1. AlV5SiC2Se in P-6m2: ML-DFT (r2SCAN) elastic modulus c$_{44}$ 140 GPa
2. BiIn$_{2}$Te$_{4}$I in Pnma: ML-r²SCAN+rVV10 conduction-band effective mass along c 0.7 m_e